Estimates for ideal, clean interfaces

{"formula": "P63/mmc Hf3Al3C5(0001) on P63/mmc BaNiO3(10-10)", "xc": "surrogate r2SCAN+rVV10", "remark": "this method failed a lab check: work of separation", "separation work [J m-2]": 2.94}
{"formula": "Cu(111)/rutile-type ZnF₂(100) interface", "xc": "surrogate r2SCAN+rVV10", "remark": "this method has passed no lab check, and failed one on pairs that react", "ideal work of separation (W_sep) [J m-2]": 0.47}
{"formula": "YB₂(101̄1)/Pt(111) interface", "xc": "surrogate r2SCAN+rVV10", "separation work [J m-2]": 4.2}
{"formula": "Pnma PtSi(100) on R-3m Tl2O(0001)", "xc": "surrogate r2SCAN+rVV10", "remark": "this method failed a lab check: work of separation", "separation work [J m-2]": 1.08}
{"formula": "Ni₃B(010)/ZrRh₃(110) interface", "xc": "surrogate r2SCAN+rVV10", "separation work [J m-2]": 4.35}
{"formula": "YH₂(111)/IrO₂(100) interface", "xc": "surrogate r2SCAN+rVV10", "separation work [J m-2]": 4.28}
{"formula": "RuAl(100)/TbHg(100) interface", "xc": "surrogate r2SCAN+rVV10", "separation work [J m-2]": 4.45}
{"formula": "PtSb(101̄0)/MgCu₂(110) interface", "xc": "surrogate r2SCAN+rVV10", "separation work [J m-2]": 2.1}